# Properties predicted by machine learning for real and hypothetical materials (not calculations)

Formula & Theory & Remark & Barrier height Φ$_{Bn}$ [eV] \\
\hline
Ta$_{2}$Se/monolayer gallium(II) sulfide junction & ML-r2SCAN+rVV10 with HSE06 band edges & this method failed a lab check & 0.37 \\
iridium(110)/monolayer tungsten disulfide junction & ML-r2SCAN+rVV10 with HSE06 band edges & this method failed a lab check & 0.94 \\